formula; symmetry; case; method; remark; result
O8P2SnSr; C2/c; -; ML-HSE06; -; electronic permittivity 2.71
LaThIr2Pd4; P63; -; ML-r2SCAN; -; bulk modulus 150 GPa
non-crystalline HfZrOxNy (Hf:Zr = 97:3, O:N = 59:41); -; -; ML-r2SCAN+rVV10; a learned potential made the glass; formation energy -2.87 eV/atom
Pt3In on ZnS(110); -; -; ML-r2SCAN with HSE06 band edges; this method failed a lab check; electron barrier 1.72 eV
4H-SiC(0001) covered by V3Ir; -; -; ML-r2SCAN; -; interface energy 2.07 J/m²
NaInCr2O8·2H2O; C2/m; -; ML-r2SCAN; -; hole mass 3.4 m_e
AlAs0.5Sb0.5/GaAs0.375Sb0.625 on InP(001); -; -; ML-HSE06+SOC; this method failed a lab check; electron barrier from the first layer into the second -0.30 eV
O12WY6; R-3; H_i center; ML-DD-RSH-CAM; further charges may be stable; transition level above valence band (0/-1) 5.04 eV
Ni2Pd; Immm; (103) surface; an ML model of the study of adsorption in HSE06 (starting from r2SCAN's structures); -; adsorption energy of OH by HSE06 -0.07 eV
Be2O10P3Rb; C2/c; Si_P center; ML-r2SCAN with HSE06 band edges; further charges may be stable; transition level above valence band (0/-1) 2.33 eV
non-crystalline Al0.52Ta0.28Hf0.2O1.88; -; -; ML-r2SCAN with HSE06's shift; "a learned potential made the glass; this method failed a lab check"; predicted Tauc gap 5.00 eV
cubic GeTe(110)/rhombohedral Ge4As2Te7(0001) stack; -; -; ML-r2SCAN+rVV10 with HSE06 band edges; -; valence offset (film less substrate) 0.07 eV
Pu2Rh3Se2; R-3m; interstitial selenium diffusion, path: the easiest; ML-r2SCAN on a learned potential's paths; -; migration barrier 0.61 eV
Pd-terminated PdCoO2(0001)–Sb(0001) interface; -; -; ML-r2SCAN+rVV10; this method failed a lab check; work of separation 2.73 J/m²
β-Ga2O3(100) covered by ZrCo2; -; -; ML-r2SCAN with HSE06 band edges; this method failed a lab check; electron barrier 0.16 eV
non-crystalline Bi0.75Na0.25O1.25; -; -; ML-r2SCAN+rVV10; a learned potential made the glass; density 7.40 g/cm³
BaLa2S2Se2; P2_1; T/K = 300; ML-r2SCAN+rVV10; -; isotopically pure lattice thermal conductivity 1.85 W/(m K)
interface of SrZrO3 with La0.5Y0.5Al0.25Sc0.75O3, pseudomorphic on PrScO3(001); -; -; an ML model of a dielectric-dependent hybrid+SOC; this method failed a lab check; electron barrier from the first layer into the second 0.93 eV
C2H12F6N2O6P2In2; P-1; -; ML-r2SCAN+rVV10; without LO-TO splitting; top optical phonon 3557 cm⁻¹
Ba2La12O5; R-3m; neutral La vacancy, La-rich; ML-r2SCAN; -; defect formation energy 0.94 eV
In3N4Pr; Cm; -; ML-r2SCAN; 4f levels left out; predicted band gap 0.46 eV
Ir(110)–1L HfS2 interface; -; -; ML-r2SCAN+rVV10; -; unrelaxed work of separation 2.07 J/m²
C9H12BrNO3S; P-1; -; ML-r2SCAN+rVV10; -; predicted band gap 3.92 eV
Cl5Tl2V; C2/c; (111) slab, from the bulk band edges; ML-r2SCAN+U+rVV10; -; ionization potential 6.30 eV